Rough figures, taken from calculations and perturbed at random.

Next is the InAs1−xPx (x = 0.5625)/In0.625Ga0.375As0.1875P0.8125 heterojunction on a (001) InP substrate, where approximate HSE06 + spin-orbit coupling puts the hole barrier from the first layer into the second at 0.3 eV.
The table lists the approximate HSE06 + spin-orbit coupling hole barrier from the first layer into the second for the AlAs0.375P0.125Sb0.5/GaAs1−xSbx (x = 0.5625) heterojunction on a (110) InP substrate as -0.50 eV.
With the approximate dielectric-dependent hybrid + spin-orbit coupling functional, the hole barrier from the first layer into the second for the β-Ga2O3/β-(AlxGa1−x)2O3 (x = 0.75) heterojunction on a (−201) β-Al0.5Ga1.5O3 substrate (remark: this method failed a lab check: barrier for holes) works out to about 0.3 eV.
For the MgS1−xTex (x = 0.125)/Ge heterojunction on a (110) GaAs substrate, the hole barrier from the first layer into the second at the approximate HSE06 + spin-orbit coupling level of theory is -2.30 eV.
If approximate HSE06 + spin-orbit coupling is used for the Hg0.25Zn0.75S0.0625Te0.9375/AlSb heterojunction on a (110) InAs substrate, the resulting hole barrier from the first layer into the second is -0.2 eV.
For Hg0.0625Mg0.9375S0.6875Se0.3125/Hg0.5Zn0.5S0.625Se0.375 on GaAs(001), the hole barrier from the first layer into the second expected from approximate HSE06 + spin-orbit coupling is -0.89 eV.
Question: For the Ge/Si1−xGex (x = 0.3125) heterojunction on a (001) Ge substrate, what is the hole barrier from the first layer into the second in approximate HSE06 + spin-orbit coupling? Answer: 0.33 eV.
For the Cd0.875Mg0.125S0.5Se0.5/ZnTe heterojunction on a (001) ZnTe substrate, the hole barrier from the first layer into the second at the approximate HSE06 + spin-orbit coupling level of theory is -1.04 eV.
For the BaZrxSn1−xO3 (x = 0.75)/BaSnxTi1−xO3 (x = 0.5) heterojunction on a (001) BaSn0.5Ti0.5O3 substrate, the hole barrier from the first layer into the second at the approximate dielectric-dependent hybrid + spin-orbit coupling level of theory is about -0.3 eV.
For a system consisting of the AlxGa1−xN (x = 0.4375)/AlxGa1−xN (x = 0.3125) heterojunction on a (0001) GaN substrate (remark: this method failed a lab check: barrier for holes), the approximate HSE06 + spin-orbit coupling hole barrier from the first layer into the second is about 0.07 eV.
What does approximate dielectric-dependent hybrid + spin-orbit coupling give for the hole barrier from the first layer into the second of β-Al0.75In0.5Ga0.75O3/β-Al0.5In0.25Ga1.25O3 on β-Ga2O3(001) (remark: this method failed a lab check: barrier for holes)? 0.10 eV.
Entry for the MgS/Hg0.0625Zn0.1875Cd0.75S heterojunction on a (001) GaAs substrate: approximate HSE06 + spin-orbit coupling hole barrier from the first layer into the second = about -1.04 eV.
Approximate HSE06 + spin-orbit coupling predicts the hole barrier from the first layer into the second for the GaAs1−xSbx (x = 0.8125)/AlxGa1−xSb (x = 0.125) heterojunction on a (110) InAs substrate to be -0.20 eV.
For In0.125Al0.875As/Al0.625Ga0.375As0.9375Sb0.0625 on GaAs(001), approximate HSE06 + spin-orbit coupling gives the hole barrier from the first layer into the second as about -0.12 eV.
The approximate HSE06 + spin-orbit coupling data give the hole barrier from the first layer into the second for the HgxMg1−xSe (x = 0.0625)/Zn0.625Mg0.375S0.25Te0.75 heterojunction on a (001) ZnTe substrate as about -0.99 eV.
[approximate HSE06 + spin-orbit coupling] The hole barrier from the first layer into the second for the CdTe/HgxCd1−xTe (x = 0.5) heterojunction on a (001) CdTe substrate is -0.44 eV.
